Learned estimates of DFT results for real and hypothetical materials.

Compound & Functional & Result \\
\hline
MoB/Cd2SeTe(001) metal-semiconductor junction & ML-r2SCAN meta-GGA & interfacial energy 1.8 J m-2 \\
monolayer SnO on 1T-TaS2 & ML-r2SCAN+rVV10 & unrelaxed separation energy per unit area 0.2 J m-2 \\